Throughout this document, values are a machine-learned model's estimates of what the named functional would produce, not calculations or measurements. Some random noise has been added.

For reference, the surrogate r2SCAN+rVV10 impurity-modified work of separation for a layer of Au(001) on a substrate of Pd2Si(0001) (Fe2P structure) with F impurities at 2.8e14 cm⁻² sandwiched between them (remark: this method has passed no lab check, and failed one on pairs that react) is 1.7 J/m2.
The surrogate r2SCAN value of the dopant segregation energy (best interface site relative to the semiconductor interior, negative if the interface is preferred) for the Ge-on-Si substitution at the interface of Si(001) with an overlayer of TiSb (remark: an idealized interface) is about 0.1 eV.
Property: interfacial segregation energy; system: an interface between HfH2 and Si(001) containing Al at a site normally held by Si (remark: an idealized interface); surrogate r2SCAN value: about -1.41 eV.
At the surrogate HSE06 level, the trap binding energy (last interstitial only, all species neutral, positive if trapped) for germanium containing a single Zn interstitial attached to a monovacancy with two N substituted in its first shell is 3.68 eV.
For a single Sb atom replacing Si placed at the LaGe (relaxed from COD 7222537)-on-Si(111) interface (remark: an idealized interface), we find the surrogate r2SCAN best-site segregation energy (interface minus semiconductor interior) to be -1.33 eV.
In surrogate r2SCAN, the dopant segregation energy (best interface site relative to the semiconductor interior, negative if the interface is preferred) associated with vanadium at an interstitial site at the junction of Ti2Pd and Ge(111) (remark: an idealized interface) is -2.7 eV.
The surrogate r2SCAN solute segregation energy (energy with the dopant at its preferred interface site less that with it in the semiconductor) for a single Sc interstitial at an interface site in the HfGe/Si(111) stack (remark: an idealized interface) is about -1.52 eV.
For interstitial Cl next to Se substituting for Si in Si (remark: all defects neutral), the defect-pair binding energy expected from surrogate HSE06 is 1.5 eV.
For In(101) on NbSi2(0001) (C40 structure) with 7.6 atoms of H per square nanometre between them (remark: this method has passed no lab check, and failed one on pairs that react), surrogate r2SCAN+rVV10 gives the relaxed separation energy per unit area as 1.44 J/m².
When an interface holding S at a dose of 8.6e14 cm^-2 between Au(111) and NiSi2(110) (fluorite structure) (remark: not checked against measurements) is treated with surrogate r2SCAN, the relaxed adhesion energy (work per area to split the interface, minimized over which surface keeps the impurity) is 0.10 J/m2.
The pair binding energy (neutral charge states, negative if unbound) that surrogate HSE06 assigns to a pair of adjacent defects in bixbyite In2O3 comprising a single vanadium atom replacing In and B at a site normally held by In is about 1.09 eV.
For an interface between PtGe2 and Ge(001) containing an extra Ni atom between lattice sites (remark: an idealized interface), surrogate r2SCAN gives the dopant segregation energy (best interface site relative to the semiconductor interior, negative if the interface is preferred) as about -1.7 eV.
For a system consisting of substitutional Te at the interface between YPd3 and Ge(001) (remark: an idealized interface), the surrogate r2SCAN bulk-to-interface transfer energy (dopant energy at the best interface site minus that in the semiconductor) is -1.8 eV.
The surrogate HSE06 neutral-pair binding energy (positive when the pair is more stable than its separate neutral parts) for an interstitial Fe atom next to one Re atom in place of a host W atom in bulk 2H-WS2 is 1.3 eV.
Question: For the Ru_i defect at the interface that Si(110) forms with NiP (relaxed from COD 1537574) (remark: an idealized interface), what is the segregation energy per dopant atom in surrogate r2SCAN? Answer: -1.80 eV.
